Values estimated by a neural network (not first-principles results)

ML-r2SCAN+rVV10 gives double-layer BiTe2 (remark: this method failed a lab check) a separation energy per unit area of 0.355 J/m². ML-r2SCAN+rVV10 gives bilayer NbI3 (remark: this method failed a lab check) a separation energy per unit area of 0.230 J/m². ML-r2SCAN+rVV10 predicts that double-layer PtSeO (remark: this method failed a lab check) has a separation energy per unit area of 0.361 J/m². ML-r2SCAN+rVV10 predicts that bilayer Ni5I2Te4 (remark: this method failed a lab check) has a separation energy per unit area of 0.395 J/m². ML-r2SCAN+rVV10 predicts that the NbSe2I2 homobilayer (parent space group 12) (remark: this method failed a lab check) has a separation energy per unit area of 0.232 J/m². ML-r2SCAN+rVV10 gives double-layer HfCl2 (remark: this method failed a lab check) a separation energy per unit area of 0.256 J/m². ML-r2SCAN+rVV10 predicts that double-layer GeSb2Se4 (remark: this method failed a lab check) has a separation energy per unit area of 0.322 J/m². ML-r2SCAN+rVV10 gives double-layer NaTaCl6 (remark: this method failed a lab check) a separation energy per unit area of 0.217 J/m².